Learned estimates of DFT results for possibly hypothetical materials.

Compound & Space group & Method & Lowest plasmon energy ħω_pl [eV] \\
\hline
Sn5Y4Mg & P4/mmm & ML-r2SCAN & 13.6 \\
Y4NbSi3Ag6Pt11 & R-3m & ML-r2SCAN & 13.4 \\
CuNi3O & Pm-3m & ML-r2SCAN & 11.1 \\
Ta3Hg2C & P4132 & ML-r2SCAN & 17.2 \\
LaZn4Mn & Pmma & ML-r2SCAN & 12.8 \\
Zn12Au6Mn & R-3 & ML-r2SCAN+rVV10 & 11.7 \\
Co4V2Ta2Si2B5 & P3m1 & ML-r2SCAN & 22.6 \\
Ru2RhO6 & Cmmm & ML-r2SCAN & 9.2 \\
Bi5PtPd4 & P4/mmm & ML-r2SCAN & 12.4 \\
LaZrCo10 & Pmmm & ML-r2SCAN & 10.7 \\
Al9Fe7 & Pm-3m & ML-r2SCAN & 19.2 \\
Au2PtZrHf2 & Pnma & ML-r2SCAN & 13.6 \\
Mg5Lu2 & Pmmn & ML-r2SCAN & 11.4 \\
Sc5Pd4Ga & P4/mmm & ML-r2SCAN & 11.8 \\
Fe6Co5Bi2Ir9Au10 & P1 & ML-r2SCAN & 19.4 \\
LaYSb2 & Pmmn & ML-r2SCAN+rVV10 & 13.2 \\
MgRu3 & Pmmn & ML-r2SCAN & 13.7 \\
Hf3Pd2CuMo3 & P-62m & ML-r2SCAN & 12.9 \\
AgCa6Se & C2/m & ML-r2SCAN+rVV10 & 8.0 \\
Ag3Mo5 & Pnnm & ML-r2SCAN & 10.3 \\
TiZrSnRh & P4mm & ML-r2SCAN & 14.7 \\
PtCa2Ge & Amm2 & ML-r2SCAN & 11.2 \\
Zr2Pt5Ga & Pbam & ML-r2SCAN & 13.6 \\
Rh2Ni3 & I4/mmm & ML-r2SCAN & 10.8 \\
Au2NiHf & Cm & ML-r2SCAN & 12.3 \\
Sr3MgZn7 & Cmcm & ML-r2SCAN & 10.7 \\
In3Rh2Au2 & C2/m & ML-r2SCAN & 12.1 \\
CrSrOSi2 & I-4m2 & ML-r2SCAN & 13.9 \\
MgRuZn2 & I4/mmm & ML-r2SCAN & 15.2 \\
RuPrGe & P4/nmm & ML-r2SCAN & 14.6 \\
NiGaLa & P4/nmm & ML-r2SCAN & 12.9 \\
MgPa2Nb2BPd6 & Cmcm & ML-r2SCAN & 12.6 \\